# Learned estimates of DFT results for possibly hypothetical materials

crystal  space group  system  theory  remark  result
PtSn4 in contact with α-Ga2O3(11-20)  -  -  ML-r2SCAN  -  interface energy per unit area 1.1 J m⁻²
Pm-3m PrHg(100) on Fm-3m RbI(100)  -  -  ML-r2SCAN+rVV10 with HSE06 band edges  this method failed a lab check; 4f levels left out  n-type Schottky barrier height 0.4 eV
Ir(001) in contact with Sr-terminated orthorhombic perovskite-structured SrHfO3(101)  -  -  ML-r2SCAN+rVV10 with HSE06 band edges  -  n-type Schottky barrier height 2.7 eV
a-Ge0.75Mg0.25O1.25N0.33  -  -  ML-HSE06  a learned potential made the glass  predicted energy gap including band tails 3.7 eV
Mn impurity in Ir at T = 700 K  -  -  ML-r2SCAN  -  GB segregation free energy -0.1 eV
Hf2CuSi  P21/m  -  ML-r2SCAN  -  Drude plasma frequency calculated with r2SCAN 3.7 eV
BaCa3ThP2O11  P21  (001) surface, from the bulk band edges  ML-HSE06  -  valence band maximum below the vacuum level 6.0 eV
KTa0.25Sb0.75O3/AgNbO3 heterostructure, (001) orientation, at the in-plane lattice constant of Ba0.5Pb0.5TiO3  -  -  an ML model of a dielectric-dependent hybrid + SOC  this method failed a lab check  valence band offset E_v(KTa0.25Sb0.75O3) − E_v(AgNbO3) -1.3 eV
Ru5Cd2As4O2  C2/m  -  ML-HSE06  -  predicted band-gap energy 0.0 eV
SrBe2WN4  Pbca  -  ML-r2SCAN  -  Tr(κ_L)/3 of the isotopically pure material at room temperature (BTE, r2SCAN functional) 5 W/(m·K)
In0.1875Al0.125Ga0.6875N/In0.25Al0.75N heterostructure, (0001) orientation, at the in-plane lattice constant of AlN  -  -  ML-HSE06 + SOC  this method failed a lab check  conduction band offset E_c(In0.25Al0.75N) − E_c(In0.1875Al0.125Ga0.6875N) 0.4 eV
Li8P2Se  Immm  (013) surface plane  ML-r2SCAN  -  valence band maximum below the vacuum level 3.3 eV
Mg2P2O7  P21/c  -  ML-r2SCAN  -  ion-clamped dielectric constant 2.6
a-HfSiO4–Ti3V interface, interfacial oxygen 7 nm⁻²  -  -  ML-r2SCAN  a learned potential made the glass; this method failed a lab check  Φ_m,eff 4.0 eV
monolayer WS2 on NiSi2(110)  -  -  ML-r2SCAN+rVV10  -  unrelaxed work of separation W_sep 0.4 J m⁻²
C2H10Rb4Cl2OLaSe4  P-1  -  ML-r2SCAN+rVV10  -  conduction-band effective mass 5 m_e
Ti3O3N2  Cm  Cl(O) center  ML-r2SCAN with HSE06 band edges  further charges may be stable  transition level ε(+1/0) measured from the VBM 2.9 eV
BaPa2Ta4Be2O18  Cc  -  ML-r2SCAN  -  G 72 GPa
Cu2BiAlO6  Fm-3m  (211) surface plane  ML-r2SCAN+rVV10  -  surface energy 1.1 J m⁻²
ScTc2Si2  I4/mmm  -  ML-r2SCAN  -  G 48 GPa
PbSnTe2  R3m  P(Te) center, at the defect's most favorable μ limit  ML-r2SCAN+rVV10 with HSE06 band edges  further charges may be stable  defect formation energy E^f for a mid-gap Fermi level 0.3 eV
Mg2(BO3)F  Pnma  V(F)[0] center, F-rich  ML-r2SCAN+rVV10  -  formation enthalpy 7.4 eV
BaCaZr2O6  R3  -  ML-evGW0  -  predicted band-gap energy 6.4 eV
Ag3Cu3P2S8  P1  Mn(Ag) center  an ML model of the study of a defect (r2SCAN, against HSE06's band edges)  further charges may be stable  E_form (mid-gap Fermi level, growth conditions favoring the defect) 0.8 eV
Zr2Ir  Fd-3m  (111) surface plane  ML-r2SCAN  -  work function 3.2 eV
BaTe3O8  P42/m  -  ML-HSE06+D3  -  predicted band-gap energy 3.7 eV
PbHf0.75Ti0.25O3/AgTaO3 heterostructure, (001) orientation, at the in-plane lattice constant of CaHfO3  -  -  an ML model of a dielectric-dependent hybrid + SOC  this method failed a lab check  conduction band offset E_c(AgTaO3) − E_c(PbHf0.75Ti0.25O3) -0.2 eV
Ba2FeHfO6  Fm-3m  (211) surface plane  ML-r2SCAN  -  H adsorption energy (r2SCAN) -1.7 eV
Sc4CoIr  P4/mmm  -  ML-r2SCAN  -  compression modulus 85 GPa
a-(Al2O3)0.504(MgO)0.421(SiO2)0.075  -  -  ML-r2SCAN  a learned potential made the glass  energy of formation (E_form) -3.0 eV/atom
BaMn5SnBi2O14  P21/c  -  ML-r2SCAN+U, with HSE06's ε∞  -  static ε_r 26
P4/nmm CaHBr(001) on P-4m2 InGaAs2(100) [zincblende (110)]  -  -  ML-r2SCAN+rVV10 with HSE06 band edges  -  valence band offset E_v(CaHBr) − E_v(InGaAs2) -2.4 eV